Estimated by a model fitted to DFT

| formula | space group | system | functional | remark | result |
|---|---|---|---|---|---|
| θ-Al2O3 | - | fluorine replacing an oxygen atom next to iodine substituting for oxygen | ML-predicted HSE06 | shallow levels aren't counted | position of the +3/+2 level above the VBM 0.06 eV |
| diamond cubic Si | Fd-3m | nearest-neighbour configuration of Si at an interstitial site and a single Si interstitial | ML-estimated HSE06 | - | fixed-charge binding energy for Si_i(0) + Si_i(+1) → Si_i–Si_i(+1) 3.39 eV |
| HfO2 | P21/c | I hopping via vacancies, monoclinic, on O's site, paired with a vacancy of O, charge +1 | ML-estimated r2SCAN | - | migration energy 3.15 eV |
| GaAs | F-43m | Zr migration by the interstitial mechanism, zinc-blende, charge 0 | ML-estimated HSE06 | - | migration barrier 1.68 eV |
| 3C-SiC | - | nearest-neighbor pair of interstitial fluorine and a bismuth atom occupying a carbon site | ML-HSE06 | shallow levels aren't counted | ε(+1/0) referenced to the valence band edge 0.77 eV |
| germanium | - | K_i interstitial beside N in place of one Ge atom | estimated HSE06 | - | binding energy of the complex formed via N_Ge(-1) + K_i(+1) → N_Ge–K_i(0) 1.01 eV |
| wurtzite GaN | - | Ta_i, q = +4 | estimated r2SCAN | - | migration barrier 1.53 eV |
| crystalline InGaZnO4, with Ga and Zn ordered in rows | - | Ag-on-Zn substitution directly beside the Sn-on-Ga substitution | ML-estimated HSE06 | - | binding energy associated with Ag_Zn(0) + Sn_Ga(+1) → Ag_Zn–Sn_Ga(+1) 0.08 eV |
| quartz-type GeO2 | - | Lu on Ge's site next to Lu on Ge's site | estimated HSE06 | - | binding energy evaluated at the host's own trapped hole's level -1.51 eV |
| rhombohedral LaAlO3 | R-3c | Zr at an Al site next to a H_i interstitial | estimated HSE06 | shallow levels aren't counted | transition level above valence band (+2/0) 3.9 eV |
| bixbyite In2O3 | Ia-3 | complex of a single Co interstitial and the F-on-O substitution at nearest-neighbour separation | surrogate HSE06 | shallow levels aren't counted | +3/+2 charge-state transition energy above the VBM 1.52 eV |
| bixbyite Sc2O3 | - | F_i-K_i pair | ML-estimated HSE06 | - | neutral binding energy 4.95 eV |